# Properties predicted by machine learning for real and hypothetical materials (not first-principles results)

[ML-r2SCAN+rVV10] monoclinic C10H18Mg2N4O10 [C2/c, monoclinic]: predicted direct-gap volume deformation potential a_V = 0.94 eV
[ML-r²SCAN] monoclinic NdLuMg2P4O16 [C2/c, monoclinic] (remark: 4f levels left out): predicted direct-gap volume deformation potential a_V = -2.79 eV
[ML-r2SCAN+rVV10] tetragonal Cd2SiTe4 [I-42m, tetragonal]: predicted direct-gap volume deformation potential a_V = -0.09 eV
[ML-r2SCAN+rVV10] K3TlTiO2F4 [Cm]: predicted direct-gap volume deformation potential a_V = -0.17 eV
[ML-r2SCAN+rVV10] rhombohedral Li3TaSe3S [R3m, rhombohedral]: predicted direct-gap volume deformation potential a_V = 0.68 eV
[ML-r²SCAN] triclinic Ba5Hf2As6 [P-1, triclinic]: predicted direct-gap volume deformation potential a_V = 0.99 eV
[ML-r2SCAN+U] monoclinic RhTaO4 [P2/m, monoclinic]: predicted direct-gap volume deformation potential a_V = -1.62 eV
[ML-r2SCAN+rVV10] rhombohedral Rb3La2Ge3BiSe12 [R3m, rhombohedral]: predicted direct-gap volume deformation potential a_V = 0.65 eV
[ML-r²SCAN] tetragonal AuZn2GaSe4 [I-42m, tetragonal]: predicted direct-gap volume deformation potential a_V = -3.94 eV
[ML-r²SCAN] orthorhombic NaO2 [Pnnm, orthorhombic]: predicted direct-gap volume deformation potential a_V = 0.40 eV
[ML-r2SCAN+U] orthorhombic Li2ZnGaF7 [Imma, orthorhombic]: predicted direct-gap volume deformation potential a_V = -1.64 eV
[ML-r2SCAN+U] rhombohedral CuMgBe2AlO5 [R-3m, rhombohedral]: predicted direct-gap volume deformation potential a_V = -4.21 eV
[ML-r²SCAN] K3MgCrAg2F11 [Immm]: predicted direct-gap volume deformation potential a_V = 0.68 eV
[ML-r²SCAN] MgZn3O4 [Amm2]: predicted direct-gap volume deformation potential a_V = -2.12 eV
[ML-r2SCAN+U] InAlV2O6 [C2]: predicted direct-gap volume deformation potential a_V = 0.74 eV
[ML-r²SCAN] orthorhombic P2Ni3Se8 [Pbam, orthorhombic]: predicted direct-gap volume deformation potential a_V = 1.82 eV
[ML-r²SCAN] monoclinic SrZnZr2O6 [C2/c, monoclinic]: predicted direct-gap volume deformation potential a_V = -1.03 eV
[ML-r2SCAN+U] monoclinic TiV2O6 [P2_1, monoclinic]: predicted direct-gap volume deformation potential a_V = 2.31 eV
[ML-r2SCAN+U] trigonal LaMnSbO6 [P312, trigonal]: predicted direct-gap volume deformation potential a_V = -4.39 eV
[ML-r²SCAN] triclinic Mg4NiSe5 [P1, triclinic]: predicted direct-gap volume deformation potential a_V = 0.80 eV
[ML-r²SCAN] cubic LiMgSb [F-43m, cubic]: predicted direct-gap volume deformation potential a_V = -0.70 eV
[ML-r2SCAN+U] NaNiF3 [Pnma]: predicted direct-gap volume deformation potential a_V = -0.93 eV
[ML-r²SCAN] monoclinic Sr2LaBiI6 [P2_1/c, monoclinic]: predicted direct-gap volume deformation potential a_V = 0.86 eV
[ML-r²SCAN] NaBeAs [P4/mmm]: predicted direct-gap volume deformation potential a_V = -1.02 eV
[ML-r²SCAN] hexagonal Pr2Sn2O3S2 [P6_3/mmc, hexagonal] (remark: 4f levels left out): predicted direct-gap volume deformation potential a_V = 1.88 eV
[ML-r²SCAN] monoclinic HgNb2O6 [C2/m, monoclinic]: predicted direct-gap volume deformation potential a_V = 0.25 eV
[ML-r²SCAN] BaBe4Co2N4 [P4/ncc]: predicted direct-gap volume deformation potential a_V = 0.27 eV
[ML-r²SCAN] KVO3 [P21/c]: predicted direct-gap volume deformation potential a_V = -0.31 eV
[ML-r2SCAN+rVV10] trigonal MgS2O6F2 [P-3, trigonal]: predicted direct-gap volume deformation potential a_V = -1.79 eV
[ML-r2SCAN+rVV10] orthorhombic Ba2GeSe2S2 [Ama2, orthorhombic]: predicted direct-gap volume deformation potential a_V = 0.57 eV
[ML-r2SCAN+rVV10] orthorhombic BaCaMnO3 [Cmcm, orthorhombic]: predicted direct-gap volume deformation potential a_V = 0.81 eV
[ML-r2SCAN+rVV10] orthorhombic KTlCl4 [Pnna, orthorhombic]: predicted direct-gap volume deformation potential a_V = 0.82 eV